# Learned estimates of DFT results

According to ML-DFT-r2SCAN, La3O4Cl (No. 123) has a predicted VBM–CBM gap of 3.62 eV.
According to ML-DFT-r2SCAN, Mg4Zr8AlGa2CuIr2 (No. 1) has a predicted VBM–CBM gap of 0.00 eV.
According to ML-r2SCAN+rVV10, Ca4Al2Ge3O13 (No. 14) has a predicted VBM–CBM gap of 4.33 eV.
According to ML-r2SCAN+rVV10, Ca2Ti3O8 (R-3m) has a predicted VBM–CBM gap of 2.95 eV.
According to ML-DFT-r2SCAN, KFe2Al3Si2S10(SH)2 (P-1) has a predicted VBM–CBM gap of 1.53 eV.
At the ML-r2SCAN+rVV10 level, SrYO (No. 12) shows a predicted VBM–CBM gap of 0.00 eV.
According to ML-DFT-r2SCAN, Y8In7HSe16 (Pmm2) has a predicted VBM–CBM gap of 0.34 eV.
At the ML-DFT-r2SCAN level, YNiC2 (Amm2) shows a predicted VBM–CBM gap of 0.00 eV.
According to ML-DFT-r2SCAN, Zn2Mn5AlB2 (No. 127) has a predicted VBM–CBM gap of 0.00 eV.
At the ML-DFT-r2SCAN level, La2CuZn3 (No. 194) shows a predicted VBM–CBM gap of 0.00 eV.
At the ML-DFT-r2SCAN level, Sr9Pr4Al2In4O24 (No. 4) (remark: 4f levels left out) shows a predicted VBM–CBM gap of 3.45 eV.
According to ML-r2SCAN+rVV10, BiSbTe3 (No. 166) has a predicted VBM–CBM gap of 0.48 eV.
According to ML-DFT-r2SCAN, SrLa4O7 (Pmn21) has a predicted VBM–CBM gap of 3.52 eV.
At the ML-DFT-r2SCAN level, Sr2ZnIrO6 (P-1) shows a predicted VBM–CBM gap of 0.62 eV.
According to ML-DFT-r2SCAN, YMn2InSi3 (No. 123) has a predicted VBM–CBM gap of 0.00 eV.
According to ML-r2SCAN+rVV10, Tl2MgSiTe4 (No. 14) has a predicted VBM–CBM gap of 1.22 eV.